1. PbZn4SiTeO10 (space group No. 62): ML-DFT-r2SCAN electron effective mass 0.75 m_e
2. NaAl3Ge(111) slab (space group No. 129): ML-RPBE energy of hydrogen adsorption with the revised Perdew–Burke–Ernzerhof (RPBE) functional -0.10 eV
3. Cs2SnSe3 (space group No. 12): ML-r2SCAN+rVV10, quasi-harmonic to first order average linear CTE at 300 K (r2SCAN) 27.1 ppm/K
4. V2IrGa (space group No. 71): ML-DFT-r2SCAN intraband plasma frequency 3.88 eV
5. BaTiO3/AgSbO3 heterojunction, (001) orientation, at the in-plane lattice constant of SrTiO3: an ML model of a dielectric-dependent hybrid with spin–orbit coupling (remark: this method failed a lab check) Ec(second layer) - Ec(first layer) -1.94 eV
6. CuSbTe (space group Pmn21): ML-DFT-r2SCAN predicted bandgap energy 0.00 eV
7. Sc4N3 (space group R-3m): ML-DFT-r2SCAN electrical resistivity at 300 K 21.8 micro-ohm cm
8. ZrB2 (0001)/IrGe (001) interface: ML-r2SCAN+rVV10 (remark: this method failed a lab check) interface separation energy 4.26 J/m^2
9. RbNaCoMnSe3 (space group P4/mbm): ML-DFT-r2SCAN average linear thermal expansion coefficient at 300 K 24.3 ppm/K
10. SrPdSb (space group No. 198): ML-DFT-r2SCAN rigidity modulus 16.1 GPa
11. La3SiO6 (space group R-3): ML-r2SCAN+rVV10 compression modulus 119 GPa
12. CuZnPdO4 (space group Imma): ML-DFT-r2SCAN electron effective mass 0.76 m_e
13. LaTm(BO3)2 (space group P21/m): ML-DFT-HSE06 (remark: 4f levels left out) predicted bandgap energy 6.83 eV
14. interface between Hf2Au and Si (111), with Te segregated at the interface: ML-r2SCAN with HSE06 band edges (remark: this method failed a lab check) Schottky barrier height for electrons 0.25 eV
15. LaDy3S6(100) slab (space group No. 11): ML-DFT-r2SCAN γ_surf 0.79 J/m^2
16. GaAs1−xPx (x = 0.1875)/Al0.5Ga0.5As0.75P0.25 heterojunction, (001) orientation, at the in-plane lattice constant of GaAs: ML-HSE06 with spin–orbit coupling (remark: this method failed a lab check) Ec(second layer) - Ec(first layer) 0.13 eV